Machine-learning estimates, not calculations

[ML-estimated r2SCAN+rVV10] Im-3m Mo(110) on Fm-3m Au(110): W_sep = 3.36 J m⁻²
[ML-estimated r2SCAN+rVV10] tetragonal SrGa4 (103)/hexagonal Y5Ge3 (10-10) interface: W_sep = 1.85 J m⁻²
[ML-estimated r2SCAN+rVV10] Pmmn Cu3Al(001) on R-3m GeSb2Te4(0001) (remark: this method failed a lab check: work of separation): W_sep = 0.91 J m⁻²
[ML-estimated r2SCAN+rVV10] orthorhombic CaTiO3 (010)/defect chalcopyrite ZnAl2Se4 (100) interface: W_sep = 0.4 J m⁻²
[ML-estimated r2SCAN+rVV10] hexagonal Mg (0001)/hexagonal Ti (10-11) interface: W_sep = 2.52 J m⁻²
[ML-estimated r2SCAN+rVV10] orthorhombic ZrPtGe (100)/fcc Au (100) interface: W_sep = 3.53 J m⁻²
[ML-estimated r2SCAN+rVV10] Fm-3m CaF2(110) on Fm-3m MgS(100): W_sep = 0.86 J m⁻²
[ML-estimated r2SCAN+rVV10] hexagonal WB2 (0001)/hexagonal Mg (0001) interface: W_sep = 3.41 J m⁻²
[ML-estimated r2SCAN+rVV10] orthorhombic Pt3Ge2 (101)/orthorhombic Nb3B4 (001) interface: W_sep = 4.05 J m⁻²
[ML-estimated r2SCAN+rVV10] hexagonal TaS2 (0001)/rhombohedral Ba3Nb2O8 (0001) interface (remark: this method failed a lab check: work of separation): W_sep = 0.39 J m⁻²
[ML-estimated r2SCAN+rVV10] P42/mnm TaO2(100) on I4/mcm Nb5Si3(110): W_sep = 2.33 J m⁻²
[ML-estimated r2SCAN+rVV10] body-centered tetragonal In (101)/bcc Nb (110) interface: W_sep = 2.65 J m⁻²
[ML-estimated r2SCAN+rVV10] tetragonal MnPd (101)/tetragonal Hf3Te2 (001) interface: W_sep = 1.03 J m⁻²
[ML-estimated r2SCAN+rVV10] cubic Ir (100)/cubic DyH2 (111) interface: W_sep = 3.86 J m⁻²
[ML-estimated r2SCAN+rVV10] tetragonal WSi2 (001)/monoclinic Pd5B2 (201) interface: W_sep = 3.65 J m⁻²
[ML-estimated r2SCAN+rVV10] film of Sc (0001) on TiN (110) (rock salt type) (remark: this method has passed no lab check, and failed one on pairs that react): W_sep = 4.05 J m⁻²
[ML-estimated r2SCAN+rVV10] stannite Cu2CdGeTe4 (001)/cubic SnTe (100) interface: W_sep = 0.5 J m⁻²
[ML-estimated r2SCAN+rVV10] rhombohedral AgScO2 (0001)/benitoite-type BaTiSi3O9 (0001) interface: W_sep = 1.36 J m⁻²
[ML-estimated r2SCAN+rVV10] hexagonal NiAs (10-10)/orthorhombic Pd7Se4 (010) interface: W_sep = 1.86 J m⁻²
[ML-estimated r2SCAN+rVV10] α-MoGe2 (100)/C40 NbGe2 (0001) interface: W_sep = 2.59 J m⁻²
[ML-estimated r2SCAN+rVV10] Pnma MgB4(100) on P-421m BaSe3(100): W_sep = 1.11 J m⁻²
[ML-estimated r2SCAN+rVV10] CrB-type NiB (111)/tetragonal ThOSe (001) interface (remark: this method failed a lab check: work of separation): W_sep = 0.53 J m⁻²
[ML-estimated r2SCAN+rVV10] γ′-Cu3Al (021)/monazite NdPO4 (010) interface (remark: this method failed a lab check: work of separation): W_sep = 0.74 J m⁻²
[ML-estimated r2SCAN+rVV10] film of CuPd (110) on Ta-terminated TaB2 (0001) (aluminium diboride type) (remark: this method has passed no lab check, and failed one on pairs that react): W_sep = 4.85 J m⁻²
[ML-estimated r2SCAN+rVV10] K(110) on Sn-ended CaSnO3(010) (orthorhombic perovskite structure) (remark: this method failed a lab check: a work of adhesion's change between two substrates): W_sep = 1.31 J m⁻²
[ML-estimated r2SCAN+rVV10] cubic HfW2 (110)/cubic CoSi2 (110) interface: W_sep = 5.27 J m⁻²
[ML-estimated r2SCAN+rVV10] P63/mmc Co(10-11) on Cmce P(010) (remark: this method failed a lab check: work of separation): W_sep = 3.02 J m⁻²
[ML-estimated r2SCAN+rVV10] P63/mmc Pt2B(0001) on R-3m KErS2(0001) (remark: this method failed a lab check: work of separation): W_sep = 0.48 J m⁻²
[ML-estimated r2SCAN+rVV10] monoclinic MoO2 (10-1)/tetragonal Mo5Ge3 (101) interface: W_sep = 2.53 J m⁻²
[ML-estimated r2SCAN+rVV10] hexagonal Ru (0001)/hexagonal Ti2AlC (0001) interface: W_sep = 5.58 J m⁻²
[ML-estimated r2SCAN+rVV10] MAX-phase V2GaC (10-10)/bcc V (100) interface: W_sep = 2.95 J m⁻²
[ML-estimated r2SCAN+rVV10] tetragonal Nb5Ge3 (110)/bcc Nb (110) interface: W_sep = 4.04 J m⁻²